Estimates, from a fitted model

Recall that the ML-estimated bulk modulus B of V0.06Cr0.94B2 is 239 GPa.